Surrogate-model predictions

Compound & Functional & Remark & Interfacial work of separation [J/m²] \\
\hline
Bi$_2$O$_2$Se(101) grown on Ag$_3$PS$_4$(010) & estimated r²SCAN+rVV10 & - & 0.5 \\
HfN(100) grown on Na$_2$PtO$_2$(010) & estimated r²SCAN+rVV10 & this method failed a lab check: work of separation & 1.9 \\
CoAl(110) bonded to YAlO$_3$(010) & estimated r²SCAN+rVV10 & this method failed a lab check: a work of adhesion's change between two substrates & 2 \\
Pbam Ca2SnO4(010) on Fd-3m Mg2GeO4(111) & estimated r²SCAN+rVV10 & - & 2.4 \\
CuNbO$_3$(021) grown on SrCaSi(001) & estimated r²SCAN+rVV10 & - & 2.1 \\
VNi$_3$(001) grown on NiB(111) & estimated r²SCAN+rVV10 & - & 4.8 \\
Cu$_2$CdSnTe$_4$(001) grown on AgCl(100) & estimated r²SCAN+rVV10 & - & 0.5 \\
P63/mmc InGaO3(0001) on P63/mmc SrAgP(10-12) & estimated r²SCAN+rVV10 & - & 1.9 \\
NaCl(100) grown on BaSrTi$_2$O$_6$(110) [perovskite (100)] & estimated r²SCAN+rVV10 & - & 1.1 \\
Pm-3m YPt3(100) on I4/mmm MoSi2(001) & estimated r²SCAN+rVV10 & - & 4.7 \\
ScPd$_3$(100) grown on AlInAs$_2$(100) [zincblende (110)] & estimated r²SCAN+rVV10 & this method failed a lab check: work of separation & 2.3 \\
Mn$_3$Ga(001) grown on YSi(010) & estimated r²SCAN+rVV10 & - & 2.2 \\
CuAlTe$_2$(001) grown on cubic CdS(100) & estimated r²SCAN+rVV10 & - & 1.7 \\
TaS$_2$(0001) grown on HfTe$_3$(001) & estimated r²SCAN+rVV10 & - & 0.3 \\
TmMg(110) grown on NiB(111) & estimated r²SCAN+rVV10 & - & 3.4 \\
F-43m GaAs(110) on P4/nmm SnO(001) & estimated r²SCAN+rVV10 & - & 0.4 \\
Fm-3m ZrO2(110) on P63mc ZnO(11-20) & estimated r²SCAN+rVV10 & - & 1.6 \\
Mo(111) grown on Sc$_2$C(0001) & estimated r²SCAN+rVV10 & - & 3 \\
Ba$_2$ZrO$_4$(001) grown on As$_2$Se$_3$(010) & estimated r²SCAN+rVV10 & - & 0.5 \\
HoMg(100) grown on TaO$_2$(110) & estimated r²SCAN+rVV10 & - & 3.1 \\
RbO(013) grown on YN(100) & estimated r²SCAN+rVV10 & - & 0.2 \\
BaCl$_2$(100) grown on SrCaGe(100) & estimated r²SCAN+rVV10 & - & 0.5 \\
Al(111) grown on Rh(110) & estimated r²SCAN+rVV10 & - & 5.4 \\
Sb$_2$S$_3$(100) grown on CdP$_2$(100) & estimated r²SCAN+rVV10 & - & 0.3 \\
Pt(111) on Mo-ended Mo2B(001) (CuAl2 structure) & estimated r²SCAN+rVV10 & this method has passed no lab check, and failed one on pairs that react & 5.8 \\
TaO$_2$(100) grown on Cu$_2$SnTe$_3$(121) & estimated r²SCAN+rVV10 & - & 0.8 \\
Mo$_2$N(001) grown on NbRu(101) & estimated r²SCAN+rVV10 & - & 4.5 \\
Ti$_3$AlC(100) grown on RbErO$_2$(0001) & estimated r²SCAN+rVV10 & this method failed a lab check: work of separation & 0.3 \\
SrNb$_4$O$_6$(001) grown on hexagonal Co(10$\bar{1}$0) & estimated r²SCAN+rVV10 & - & 2.1 \\
Ca$_4$Al$_6$O$_{13}$(100) grown on Cu$_2$CdGeTe$_4$(001) & estimated r²SCAN+rVV10 & - & 0.5 \\
CuSe$_2$(001) grown on CsN$_3$(101) & estimated r²SCAN+rVV10 & this method failed a lab check: work of separation & 0.4 \\
P42/nmc ZrO2(100) on Immm CsS(101) & estimated r²SCAN+rVV10 & - & 0.9 \\